Machine-learning estimates, not calculations

compound  symmetry  case  method  result
monoclinic zirconia  -  Zn_Zr–Ca_Zr center  ML-predicted HSE  pair binding energy (isolated defects minus complex) for Ca_Zr⁰ + Zn_Zr⁻² → (Ca_Zr–Zn_Zr)⁻² 1.14 eV
GaP  F-43m  Sb migration by the interstitial mechanism, zinc-blende, charge +1  ML-r²SCAN  migration barrier 0.89 eV